tetragonal NaAgIn₂S₄ in I-4
functional: ML-r2SCAN+rVV10
effective hole mass: 1.29 m₀

C16H8O8Th in C2/c
functional: ML-r2SCAN+rVV10
effective hole mass: 7.0 m₀